Machine-learning estimates, not calculations

Substitutional Lu on the Hf site neighboring substitutional Re on the Hf site in monoclinic hafnium(IV) oxide was studied in ML-DFT-HSE06 (remark: shallow levels aren't counted), where its transition level above valence band (0/-1) equals 3.96 eV.